| Crystal | Theory | Interfacial energy per unit area (γ_int) [J m⁻²] |
|---|---|---|
| Si (100) contacted by La₃S₄ | ML-r2SCAN | 0.98 |